Output of a DFT surrogate for known or invented materials

monoclinic MgMnO12P4 [C2, monoclinic]; ML-r2SCAN+U; average electron effective mass: 0.53 m0
monoclinic AgAsF8MoO4Tm [P2_1/m, monoclinic]; ML-DFT-r2SCAN; average electron effective mass: 9.6 m0
orthorhombic Al8CO15Sc2Sr2 [I222, orthorhombic]; ML-DFT-r2SCAN; average electron effective mass: 0.90 m0
monoclinic Bi3CrInLiSe8 [Cm, monoclinic]; ML-r2SCAN+rVV10; average electron effective mass: 1.04 m0
tetragonal F3KOTe [P4_2/n, tetragonal]; ML-DFT-r2SCAN; average electron effective mass: 1.80 m0
orthorhombic CrF20GaPSb [Pbcn, orthorhombic]; ML-r2SCAN+U+rVV10; average electron effective mass: 31 m0
triclinic Cr2Mn7O26Pd3Sr6 [P-1, triclinic]; ML-r2SCAN+U; average electron effective mass: 3.2 m0
NaPr(CS3)2 [P-1]; ML-DFT-r2SCAN; average electron effective mass: 1.45 m0
trigonal Cd3Li2MgNa8P6 [P3m1, trigonal]; ML-r2SCAN+rVV10; average electron effective mass: 0.160 m0
monoclinic Cl14Ge2MgPb2V4 [P2_1/m, monoclinic]; ML-r2SCAN+rVV10; average electron effective mass: 1.66 m0
monoclinic MgO9Te3Zn [P2/c, monoclinic]; ML-DFT-r2SCAN; average electron effective mass: 1.34 m0
triclinic Cd2Rb2STe2 [P1, triclinic]; ML-r2SCAN+rVV10; average electron effective mass: 0.250 m0
UPt3(PO4)6 [P-4m2]; ML-r2SCAN+U; average electron effective mass: 16.7 m0
monoclinic Br6CrMg2 [C2/m, monoclinic]; ML-r2SCAN+U+rVV10; average electron effective mass: 4.7 m0
CsCrV2O7 [C2]; ML-r2SCAN+U; average electron effective mass: 3.2 m0
monoclinic BaBiNaO3 [P2_1/c, monoclinic]; ML-r2SCAN+rVV10; average electron effective mass: 0.99 m0
PrCrAsPdF12 [P-1]; ML-r2SCAN+U; average electron effective mass: 12.5 m0
monoclinic Na6Se7Sn2 [C2/c, monoclinic]; ML-r2SCAN+rVV10; average electron effective mass: 0.30 m0
Ca2PtO3 [Immm]; ML-DFT-r2SCAN; average electron effective mass: 0.42 m0
monoclinic Al2N3NaZn [P2_1/c, monoclinic]; ML-DFT-r2SCAN; average electron effective mass: 0.30 m0
monoclinic GePb2Se4 [P2_1/m, monoclinic]; ML-r2SCAN+rVV10; average electron effective mass: 0.40 m0
orthorhombic Hf2Pb3S7 [Cmc2_1, orthorhombic]; ML-r2SCAN+rVV10; average electron effective mass: 0.93 m0
tetragonal AlNOZn [P4mm, tetragonal]; ML-DFT-r2SCAN; average electron effective mass: 0.30 m0
monoclinic F5Li2Pd [C2/m, monoclinic]; ML-DFT-r2SCAN; average electron effective mass: 2.64 m0